Estimates from a network trained on simulations for possibly hypothetical materials (not simulated directly):

silver tin telluride AgSn₄Te₅ [I4/mmm] by ML-r²SCAN+rVV10 → √⟨v_F²⟩ 5.96 ×10⁵ m/s
KPO2N5 [P21/c] by ML-DFT-r2SCAN → C66 11.8 GPa
tin tantalum oxide Sn₃Ta₅O₁₅ [Pc] by ML-DFT-r2SCAN → v_t 2.81 km s⁻¹
barium zinc chloride BaZn₂Cl₆ [P3̄1m], (101̄0) surface, from the bulk band edges by ML-DFT-HSE06 → E_vac − E_CBM 2.45 eV
U3Ag8As5Se9 [R3m] by ML-DFT-r2SCAN → imaginary part of the dielectric constant due to interband transitions at 0.5 eV 10.0
RhSi₃P₃ [P1], temp. 300 K by ML-DFT-r2SCAN → lattice thermal conductivity 29.1 W/m·K
Hf2TaMo [P4/mmm] by ML-DFT-r2SCAN → DOS at E_F 1.31 per eV per atom
Ag₂SO₃ [P2₁/c], Zr substituting for Ag (ZrAg) by ML-DFT-HSE06 (remark: further charges may be stable) → E_CBM - E(0/-1) 1.04 eV